Neural-network predictions for materials that may not exist (not first-principles results).

[ML-r2SCAN+rVV10] K2CdTe2 (Ibam): electron effective mass = 0.27 m_e
[ML-r²SCAN] hexagonal Pt3GaAg (#187): intrinsic resistivity at 300 K = 10 μΩ cm
[ML-r2SCAN and HSE06] tetragonal Mg3As2P4 (#92): total (electronic + ionic) dielectric constant = 10
[ML-r²SCAN] La3Ce3Ta2Ga10O28 (C2) (remark: without LO-TO splitting): highest phonon wavenumber at q = 0 (without LO–TO splitting) = 792 cm^-1
[ML-r2SCAN+U and PBEsol+U] CsNiO3 (P-1): high-frequency dielectric constant = 4.9
[ML-r2SCAN+rVV10] Rb2PtSb (Cmcm), (011) surface: surface energy per unit area = 0.3 J m⁻²
[ML-r2SCAN+rVV10 with HSE06 band edges] Dy2O3(110) (Ia-3) contacted by Tb(0001) (P63/mmc) (remark: this method failed a lab check; 4f levels left out): electron Schottky barrier = 0.9 eV
[ML-r²SCAN] Bi17Sc6AlO36 (P1), at 300 K: phonon thermal conductivity of the isotopically pure crystal = 1.2 W/m·K